Machine-learning estimates, not calculations

We ran ML-HSE06 on Ge on Mo's site next to N on S's site in 2H-MoS2 (P63/mmc) (remark: shallow levels aren't counted) and found that its (2−/3−) defect level above the top of the valence band is 1.28 eV. We ran ML-predicted HSE06 on Ca on Al's site next to interstitial Fe in wurtzite AlN (P63mc) (remark: shallow levels aren't counted) and found that its acceptor ionization energy (0/−) is 4.02 eV. We ran ML-predicted HSE06 on Cd replacing Ga neighboring Si replacing N (Cd_Ga–Si_N) in gallium nitride (remark: shallow levels aren't counted) and found that its (2+/0) defect level above the top of the valence band is 1.31 eV. When C replacing O neighboring Mo replacing Ga (C_O–Mo_Ga) in beta-gallium(III) oxide (C2/m) is calculated with ML-predicted HSE06 (remark: shallow levels aren't counted), the (5+/4+) defect level above the top of the valence band is 1.59 eV. We ran ML-HSE06 on Fe on Sc's site next to interstitial H in cubic Sc2O3 (Ia-3) (remark: shallow levels aren't counted) and found that its (0/2−) defect level above the top of the valence band is 4.14 eV. We ran ML-predicted HSE06 on C replacing La neighboring Cd replacing La (C_La–Cd_La) in rhombohedral perovskite LAO (remark: shallow levels aren't counted) and found that its (0/2−) defect level above the top of the valence band is 3.59 eV. We ran ML-HSE06 on Na replacing Hf neighboring Si replacing O (Na_Hf–Si_O) in monoclinic hafnia (remark: shallow levels aren't counted) and found that its (3+/+) defect level above the top of the valence band is 2.36 eV. We ran surrogate HSE06 on Be replacing Al neighboring the Al vacancy (Be_Al–V_Al) in sapphire (aluminum oxide) (remark: shallow levels aren't counted) and found that its acceptor ionization energy (0/−) is 1.48 eV. We ran estimated HSE06 on As replacing Si neighboring Zn replacing Si (As_Si–Zn_Si) in α-quartz silica (remark: shallow levels aren't counted) and found that its (−/3−) defect level above the top of the valence band is 6.29 eV. We ran ML-HSE06 on Y replacing Zr neighboring interstitial O (Y_Zr–O_i) in monoclinic zirconium dioxide (remark: shallow levels aren't counted) and found that its (−/3−) defect level above the top of the valence band is 2.65 eV. We ran ML-predicted HSE06 on Re replacing Ga neighboring Ti replacing In (Re_Ga–Ti_In) in monoclinic IGZO (P2/m) (chemically ordered alloy) (remark: shallow levels aren't counted) and found that its (5+/4+) defect level above the top of the valence band is 1.11 eV. We ran estimated HSE06 on B replacing Zr neighboring Mg replacing Zr (B_Zr–Mg_Zr) in monoclinic ordered Hf0.5Zr0.5O2 (Pc) (chemically ordered alloy) (remark: shallow levels aren't counted) and found that its (−/3−) defect level above the top of the valence band is 1.76 eV. When In replacing Ti neighboring Mo replacing Sr (In_Ti–Mo_Sr) in antiferrodistortive STO is calculated with estimated HSE06 (remark: shallow levels aren't counted), the (−/2−) defect level above the top of the valence band is 3.37 eV. We ran estimated HSE06 on Ga replacing Si neighboring the Si vacancy (Ga_Si–V_Si) in beta-silicon carbide (remark: shallow levels aren't counted) and found that its (+/0) defect level above the top of the valence band is 0.06 eV. We ran ML-predicted HSE06 on Hf replacing Si neighboring Na replacing Si (Hf_Si–Na_Si) in beta-silicon nitride (P63/m) (remark: shallow levels aren't counted) and found that its acceptor ionization energy (0/−) is 0.93 eV. We ran surrogate HSE06 on In replacing Ga neighboring K replacing Ga (In_Ga–K_Ga) in gallium phosphide (remark: shallow levels aren't counted) and found that its acceptor ionization energy (0/−) is 0.66 eV. When Ag replacing Si neighboring C replacing O (Ag_Si–C_O) in hafnon (hafnium silicate) is calculated with estimated HSE06 (remark: shallow levels aren't counted), the (3−/5−) defect level above the top of the valence band is 5.23 eV. We ran estimated HSE06 on Nb on Ge's site next to interstitial N in α-quartz GeO2 (P3121) (remark: shallow levels aren't counted) and found that its (2+/+) defect level above the top of the valence band is 1.67 eV. We ran estimated HSE06 on Ge replacing In neighboring Ta replacing In (Ge_In–Ta_In) in indium phosphide (remark: shallow levels aren't counted) and found that its (3+/2+) defect level above the top of the valence band is 0.7 eV. We ran estimated HSE06 on As replacing Mg neighboring an interstitial Be atom (As_Mg–Be_i) in magnesium oxide (remark: shallow levels aren't counted) and found that its (3+/+) defect level above the top of the valence band is 3.49 eV. When Lu replacing Ca neighboring Na replacing Ca (Lu_Ca–Na_Ca) in cubic calcium fluoride (Fm-3m) is calculated with surrogate HSE06 (remark: shallow levels aren't counted), the (0/2−) defect level above the top of the valence band is 9.29 eV. When P replacing Zn neighboring an interstitial K atom (P_Zn–K_i) in zinc selenide is calculated with ML-HSE06 (remark: shallow levels aren't counted), the (2+/0) defect level above the top of the valence band is 1.3 eV. When Al replacing W neighboring Zr replacing W (Al_W–Zr_W) in 2H-tungsten diselenide (P63/mmc) is calculated with surrogate HSE06 (remark: shallow levels aren't counted), the (−/2−) defect level above the top of the valence band is 0.54 eV. We ran ML-estimated HSE06 on Al replacing Ti neighboring As replacing O (Al_Ti–As_O) in rutile titanium dioxide (remark: shallow levels aren't counted) and found that its (4+/2+) defect level above the top of the valence band is 1.91 eV. When a Ge-vacancy complex (Ge_Si–V_Si) in silicon is calculated with estimated HSE06 (remark: shallow levels aren't counted), the (+/0) defect level above the top of the valence band is 0.21 eV. We ran ML-HSE06 on a substitutional Si impurity neighboring an interstitial N atom (Si_Ge–N_i) in germanium (remark: shallow levels aren't counted) and found that its (+/0) defect level above the top of the valence band is 0.28 eV. We ran ML-HSE06 on the O vacancy neighboring an interstitial C atom (V_O–C_i) in A-type lanthana (remark: shallow levels aren't counted) and found that its (4+/2+) defect level above the top of the valence band is 2.59 eV. When Cl on O's site next to Zn on In's site in bixbyite In2O3 (Ia-3) is calculated with estimated HSE06 (remark: shallow levels aren't counted), the (+/0) defect level above the top of the valence band is 0.39 eV. When a substitutional Ga impurity neighboring a substitutional Ge impurity (Ga_C–Ge_C) in cubic diamond (carbon) is calculated with ML-predicted HSE06 (remark: shallow levels aren't counted), the acceptor ionization energy (0/−) is 2.81 eV. We ran ML-HSE06 on C replacing Si neighboring Mg replacing Ge (C_Si–Mg_Ge) in zinc-blende Si0.5Ge0.5 (chemically ordered alloy) (remark: shallow levels aren't counted) and found that its (0/2−) defect level above the top of the valence band is 0.32 eV. When Zn replacing W neighboring an interstitial F atom (Zn_W–F_i) in tungstenite (tungsten disulfide) (P63/mmc) is calculated with ML-HSE06 (remark: shallow levels aren't counted), the (2−/3−) defect level above the top of the valence band is 1.23 eV. We ran surrogate HSE06 on Nb replacing Be neighboring an interstitial vanadium atom in wurtzite beryllium oxide (remark: shallow levels aren't counted) and found that its (2−/3−) defect level above the top of the valence band is 9.29 eV.